Estimates, from a fitted model

For each compound: ML-estimated formation enthalpy [eV per atom]; ML-estimated bulk modulus [GPa]; ML-estimated melting point [K]; ML-estimated highest phonon frequency [cm⁻¹]; ML-estimated volume per atom [Å³]
TeFeO$_4$ -1.39 111 1300 820 11.92
LaTi 0.01 43.8 1300 176 27.3
indium(III) chloride -1.40 13.4 680 309 26.5
vanadium pentachloride -1.08 9.5 320 518 26.2
Ti2Si -0.72 141 2400 426 15.60
GeSbO$_3$ -1.62 35.3 1100 809 15.78
Cl$_2$O$_5$ -0.03 10.7 240 1194 15.87
triclinic AuBr$_7$Pt (P-1) -0.31 16.5 500 248 29.6
Ba13Pr -0.02 9.7 930 101 60.7
Cr$_{11}$Sn$_{19}$ -0.02 71 960 202 19.46
OsPd$_2$ 0.10 254 1900 228 14.28
Ba$_2$AlAs$_3$ -1.07 41.5 1500 347 30.0
Nd$_{0.8}$La$_{0.2}$CoO$_{2.985}$ -2.58 174 2000 676 11.05
Ca2TlIn -0.54 35.8 1100 160 28.3
Br$_5$HgRbSr -1.63 16.4 710 208 34.6
Ba$_4$Mo$_3$B$_4$O$_{16}$ -2.76 91 1700 1264 13.25
YbRu -0.29 116 1600 197 19.17
LiAl$_2$O$_4$ -3.12 157 1600 754 8.90
HfTi$_2$O$_6$ -3.44 177 2200 832 11.03
CsKBr2 -2.07 14.2 910 109 40.1
CsY 0.11 7.8 780 135 60.4
Hf21Re25 -0.41 221 2900 184 17.73
R-3m Cs2Al 0.03 5.4 470 243 62.3
Na$_3$MoN$_3$ -0.47 49.5 1000 930 15.25